Machine-learning estimates, not calculations

Tm(0001) [P6₃/mmc] on top of MgB₉N(0001) [R3̄m] was studied in estimated r2SCAN+rVV10 (remark: this method failed a lab check: work of separation), where its work of separation equals 3.02 J/m².
Within estimated r2SCAN+rVV10, AgMg(110) on Ca-ended CaZrO3(010) (orthorhombic perovskite structure) (remark: this method failed a lab check: a work of adhesion's change between two substrates) is found to have a work of separation of 0.99 J/m².